At the ML-DFT-r2SCAN level, Er2MoO6 (space group R-3) shows a direction-averaged coefficient of linear thermal expansion (CLTE) at 300 K of 8.1 ×10⁻⁶ K⁻¹.
At the ML-DFT-r2SCAN level, ordered Rb0.75Na2.25P6N11 (space group C222) shows an effective mass of electrons of 0.79 mₑ.
According to ML-r²SCAN with hybrid band edges, Ta0.9Pr0.1O2.4 deposited on InGaAs2 (remark: a learned potential made the glass; this method failed a lab check; 4f levels left out) has a CBO (Ta0.9Pr0.1O2.4 relative to InGaAs2) of 2.11 eV.
At the ML-r²SCAN+rVV10 level, K2NaInAs2 (space group Ibam) (300 K) shows an isotopically pure κph of 1.65 W m⁻¹ K⁻¹.
According to ML-HSE06+D3, BiO(TeH4N2)(TeH4AsO3N2)(TeH5AsO3N2)2(OH)2 (space group P1) has a predicted Eg of 3.87 eV.
According to ML-DFT-r2SCAN, the (114) surface of Ba7SnBi2O2 (space group I4/mmm) has a r2SCAN-calculated chlorine adsorption energy ΔE_Cl of -3.19 eV.
At the ML-DFT-r2SCAN level, MgPdTi2O6 (space group R-3) shows an effective mass of electrons of 6.3 mₑ.
According to ML-DFT-r2SCAN, Tb2Pd2O7 (space group Fd-3m) (temperature: 300) has a κL (avg., isotopically pure, 300 K, r2SCAN-BTE) of 12.4 W m⁻¹ K⁻¹.
According to an ML model of a dielectric-dependent hybrid with spin–orbit coupling, PbHf0.25Ti0.75O3/Ba0.5Pb0.5HfO3 on PbHf0.75Sn0.25O3(001) (remark: this method failed a lab check) has a conduction-band offset (Ba0.5Pb0.5HfO3 minus PbHf0.25Ti0.75O3) of 1.48 eV.
According to ML-r²SCAN+rVV10, P4/mmm BaNb7O9(001) on I41/amd YSi2(001) (remark: this method failed a lab check) has a W_sep of 1.16 J/m2.
According to ML-r²SCAN+rVV10, 1L-HfS2 in contact with IrTe2 has an unrelaxed work of adhesion of 0.26 J/m2.
According to ML-DFT-r2SCAN, a (31-1)-oriented Sr2V3O8 surface (space group C2/m) has an ionization potential of 4.04 eV.
At the ML-DFT-HSE06 level, the (001) surface of CdInVCl6 (space group C2) (from the bulk band edges) shows an ionization potential of 6.45 eV.
According to ML-DFT-r2SCAN, MgNiGe2O6 (space group C2/c) has an ε∞ of 3.60.
At the ML-DFT-HSE06 level, a (11-20)-oriented NaCoF3 surface (space group R-3c) (from the bulk band edges) shows an ionization potential of 7.26 eV.
According to an ML model of a dielectric-dependent hybrid with spin–orbit coupling, the Y0.5Bi0.5ScO3/SrSnO3 heterojunction, coherently strained to (001)-oriented SrTiO3 (remark: this method failed a lab check) has a conduction-band offset (SrSnO3 minus Y0.5Bi0.5ScO3) of -1.28 eV.